# Output of a DFT surrogate for real and hypothetical materials

Rb2CsInAs2 [C2/c] / ML-r2SCAN+rVV10 / hole effective mass m_h* 1.64 m₀
Fe2Rb3K3S6 [No. 9] / ML-r2SCAN+rVV10 / enthalpy of formation -1.17 eV atom⁻¹
Nb3Au in contact with a-Al2O3 / ML-DFT-r2SCAN (remark: a learned potential made the glass) / work of adhesion W_ad for rigid separation 1.72 J/m2
Fe5Si3/Si(001) interface, with Be segregation / ML-r2SCAN with HSE06 band edges (remark: this method failed a lab check) / Schottky barrier Φ_n 0.56 eV
ScSi2Zr [No. 99] / ML-DFT-r2SCAN / Drude plasma frequency 3.59 eV
Bi4As2Te3 [No. 166], neutral V_Bi center, Bi-rich conditions / ML-r2SCAN+rVV10 / formation energy E_f 1.60 eV
Ca2Pa2P2Cl5O9 [P1] / ML-r2SCAN+rVV10 (remark: without LO-TO splitting) / highest Γ-point phonon frequency 1134 1/cm
R-3m Bi2Te2Se(0001) on Fd-3m Si(110) / ML-r2SCAN+rVV10 with HSE06 band edges / valence band offset of Bi2Te2Se with respect to Si -0.18 eV
BaTiO3/SrxPb1−xSnO3 (x = 0.5) (substrate: Ba0.5Sr0.5ZrO3(001)) / an ML model of a dielectric-dependent hybrid with spin–orbit coupling (remark: this method failed a lab check) / conduction band offset of Sr0.5Pb0.5SnO3 with respect to BaTiO3 0.17 eV
Mg2SnSiP4 [I-4], Se on P's site / ML-DFT-HSE06 (remark: further charges may be stable) / (+/0) donor level above the valence band 1.84 eV
amorphous yttrium indium hafnium oxynitride (Y0.56In0.33Hf0.11O0.714N0.561) / ML-DFT-r2SCAN (remark: a learned potential made the glass) / DC dielectric constant 21.2
amorphous SiO2/HfO2 gate stack with 75% Ta–25% Nd oxide dipole layer / ML-DFT-r2SCAN (remark: a learned potential made the glass; this method failed a lab check; the HfO2 is largely crystalline) / ΔV_T -0.223 V
hexagonal HfB2(10-11) on top of tetragonal SnO2(110) / ML-r2SCAN+rVV10 with HSE06 band edges (remark: this method failed a lab check) / Schottky barrier Φ_n -0.31 eV
AgBSeS [No. 9] / ML-DFT-r2SCAN / ion-clamped dielectric constant (r²SCAN) 7.64
NiV3Ti4P3O24(10-1) surface [No. 14], from the bulk band edges / ML-DFT-HSE06 / ionisation energy 9.09 eV
Zn2Ga2O5 [No. 62] / ML-r2SCAN+rVV10 / enthalpy of formation -1.87 eV atom⁻¹